Machine-learning estimates, not calculations

ML-r2SCAN+rVV10 gives C49 HfGe$_{2}$(021)/hexagonal Zr$_{5}$Al$_{3}$C(10-10) a work of separation of 2.78 J m-2.

ML-r2SCAN+rVV10 predicts that I4/mmm In(001) on I4/m Nb5Te4(110) has a work of separation of 0.71 J m-2.

ML-r2SCAN+rVV10 predicts that Pm-3m ScPd3(110) on Pm-3m TiIr3(110) has a work of separation of 5.57 J m-2.

ML-r2SCAN+rVV10 predicts that hexagonal NiSb(10-11)/monoclinic CuAl(001) has a work of separation of 3.26 J m-2.

ML-r2SCAN+rVV10 gives cubic SnF$_{3}$(110)/cubic SnTe(110) a work of separation of 0.38 J m-2.

ML-r2SCAN+rVV10 gives L12 VRh$_{3}$(111)/trigonal CaI$_{2}$(0001) (remark: this method failed a lab check: work of separation) a work of separation of 0.41 J m-2.

ML-r2SCAN+rVV10 predicts that NaCl-type TbAs(100)/orthorhombic BaZnF$_{4}$(010) (remark: this method failed a lab check: work of separation) has a work of separation of 0.74 J m-2.

ML-r2SCAN+rVV10 gives tetragonal Sn(101)/B1 NaH(100) (remark: this method failed a lab check: work of separation) a work of separation of 0.38 J m-2.

ML-r2SCAN+rVV10 predicts that trigonal Sm$_{2}$O$_{2}$Se(01-11)/hexagonal PbI$_{2}$(0001) [4H polytype] has a work of separation of 0.15 J m-2.

ML-r2SCAN+rVV10 predicts that rhombohedral YOF(01-12)/orthorhombic YF$_{3}$(101) has a work of separation of 1.2 J m-2.

ML-r2SCAN+rVV10 gives tetragonal YSi$_{2}$(103)/hexagonal Zn(0001) a work of separation of 1.23 J m-2.

ML-r2SCAN+rVV10 gives tetragonal NbRu(101)/B1 LuN(100) (remark: this method failed a lab check: work of separation) a work of separation of 2.31 J m-2.